Surrogate-model predictions

We ran estimated r2SCAN+rVV10 on Cmcm YGe3(021) on P-3m1 CaZn2As2(0001) (remark: this method failed a lab check: work of separation) and found that its work of separation is 1.02 J/m².